# Neural-network predictions (not first-principles results)

crystal; theory; remark; E [GPa]
amorphous La71Zn29 oxide; ML-r2SCAN+rVV10; a learned potential made the glass; 78
amorphous Fe57Zr14Si25Y4; ML-DFT (r2SCAN); "a learned potential made the glass; the modulus is about 15% above a fully relaxed glass's"; 134
glassy La0.66Si0.34O1.67; ML-r2SCAN+rVV10; a learned potential made the glass; 78
glassy Se0.66Ge0.26P0.08; ML-r2SCAN+rVV10; a learned potential made the glass; 15.0